{"formula": "NdAl(BO3)2", "sg": "R-3, rhombohedral", "case": "neutral Al vacancy defect, Al-rich", "xc": "ML-r2SCAN+U", "formation energy [eV]": 13.99}
{"formula": "D019 Ni3Sn", "case": "neutral Sn vacancy defect, Sn-rich", "xc": "ML-DFT (r2SCAN)", "formation energy [eV]": 2.83}
{"formula": "Ta3AlN2", "sg": "P63/mmc, hexagonal", "case": "neutral Ta vacancy defect, Ta-rich", "xc": "ML-DFT (r2SCAN)", "formation energy [eV]": 1.98}
{"formula": "Hf2SbAs", "sg": "R3m", "case": "neutral Sb vacancy, Sb-rich", "xc": "ML-DFT (r2SCAN)", "formation energy [eV]": 3.48}
{"formula": "Ca2CdMgAs2S", "sg": "R3m, rhombohedral", "case": "neutral S vacancy defect, S-rich", "xc": "ML-r2SCAN+rVV10", "formation energy [eV]": 5.42}
{"formula": "MnPt4Ru3", "sg": "I4/mmm, tetragonal", "case": "neutral Pt vacancy defect, Pt-rich", "xc": "ML-DFT (r2SCAN)", "formation energy [eV]": 1.90}
{"formula": "YTe9Ru2Rh2", "sg": "Pm, monoclinic", "case": "neutral Te vacancy defect, Te-rich", "xc": "ML-DFT (r2SCAN)", "formation energy [eV]": 1.74}
{"formula": "Ga2V4S7", "sg": "C2/m", "case": "neutral V vacancy, V-rich", "xc": "ML-DFT (r2SCAN)", "formation energy [eV]": 1.85}
{"formula": "Mo5S4", "sg": "I4/m, tetragonal", "case": "neutral S vacancy defect, S-rich", "xc": "ML-DFT (r2SCAN)", "formation energy [eV]": 3.31}
{"formula": "ScSiO3", "sg": "C2/c", "case": "neutral O vacancy, O-rich", "xc": "ML-r2SCAN+U", "formation energy [eV]": 5.99}
{"formula": "La2Ti3O8", "sg": "P63mc, hexagonal", "case": "neutral O vacancy defect, O-rich", "xc": "ML-r2SCAN+U", "formation energy [eV]": 6.02}
{"formula": "MgZnCo2Pt4", "sg": "Pmm2, orthorhombic", "case": "neutral Mg vacancy defect, Mg-rich", "xc": "ML-DFT (r2SCAN)", "formation energy [eV]": 2.47}
{"formula": "Zn2Co3IrS8", "sg": "P-43m, cubic", "case": "neutral S vacancy defect, S-rich", "xc": "ML-r2SCANh", "formation energy [eV]": 3.13}
{"formula": "Y2SiN", "sg": "P63/mmc, hexagonal", "case": "neutral N vacancy defect, N-rich", "xc": "ML-r2SCANh", "formation energy [eV]": 4.48}
{"formula": "Ca3Nb2S6O2", "sg": "Cmce, orthorhombic", "case": "neutral Nb vacancy defect, Nb-rich", "xc": "ML-DFT (r2SCAN)", "formation energy [eV]": 6.82}
{"formula": "NdIrSiS", "sg": "P4/nmm, tetragonal", "case": "neutral S vacancy defect, S-rich", "xc": "ML-DFT (r2SCAN)", "formation energy [eV]": 4.01}